{"compound": "LaSn3(110) [Pm-3m]/AlN(11-20) [P6_3mc] interface", "method": "ML-r2SCAN+rVV10 with HSE06 band edges", "remark": "this method failed a lab check", "n-SBH [eV]": 2.53}
{"compound": "Zr3Au", "space_group": "Pm-3n", "system": "(211) surface", "method": "ML-r2SCAN+rVV10", "E_surf [J m-2]": 2.10}
{"compound": "amorphous Zr51Mo43H6 at 1.862 g/cm³", "method": "ML-r2SCAN+rVV10", "remark": "a learned potential made the glass", "E-modulus [GPa]": 85}
{"compound": "amorphous Zr0.91B0.09O1.06N0.596", "method": "ML-r2SCAN+rVV10", "remark": "a learned potential made the glass", "E_form [eV atom⁻¹]": -2.81}
{"compound": "Ba3Ge4Te", "space_group": "R3c", "system": "(41-50) surface", "method": "ML-DFT (r2SCAN)", "IP [eV]": 3.31}
{"compound": "Hf3Ge2", "space_group": "P4/mbm", "method": "ML-PBEsol+SOC", "electron-phonon resistivity at 300 K [micro-ohm cm]": 43.3}
{"compound": "LuRu on amorphous ZrO2", "method": "ML-DFT (r2SCAN)", "remark": "a learned potential made the glass", "rigid work of separation [J m-2]": 3.99}
{"compound": "Rh(001)/KTaO3(110)", "method": "ML-r2SCAN+rVV10 with HSE06 band edges", "n-SBH [eV]": 0.15}
{"compound": "C2/m As2Te3(201) on P2/c GdTaO4(010)", "method": "ML-r2SCAN+rVV10 with HSE06 band edges", "remark": "4f levels left out", "VBO (As2Te3 relative to GdTaO4) [eV]": 3.32}
{"compound": "β-Al0.75Ga1.25O3/β-Al0.5In0.25Ga1.25O3 on β-Al1.5In0.25Ga0.25O3(001)", "method": "an ML model of a dielectric-dependent hybrid+SOC", "remark": "this method failed a lab check", "VBO (β-Al0.75Ga1.25O3 relative to β-Al0.5In0.25Ga1.25O3) [eV]": -0.16}
{"compound": "Pb(111)/Bi2O3(010)", "method": "ML-r2SCAN+rVV10 with HSE06 band edges", "n-SBH [eV]": 1.12}
{"compound": "Mo(110)/TaN-terminated Ta2N(10−11)", "method": "ML-r2SCAN+rVV10", "remark": "this method failed a lab check", "work of separation [J m-2]": 3.81}